Surrogate-model predictions

Q: What does ML-predicted hybrid DFT (HSE06) give for the tin–vacancy complex (Sn_{Hf}–V_{O}) in o-HfO2 (Pca21, orthorhombic) (remark: shallow levels aren't counted)?
A: The (0/−1) charge transition level above the VBM is 4.76 eV.

Q: What does surrogate hybrid DFT (HSE06) give for the boron–chromium complex (B_{Si}–Cr_{i}) in 3C-SiC (F-43m, cubic) (remark: shallow levels aren't counted)?
A: The (+1/0) charge transition level above the VBM is 1.74 eV.

Q: What does ML-predicted hybrid DFT (HSE06) give for the nitrogen–strontium complex (N_{O}–Sr_{Al}) in alpha-Al2O3 (R-3c, rhombohedral) (remark: shallow levels aren't counted)?
A: The (0/−1) charge transition level above the VBM is 2.59 eV.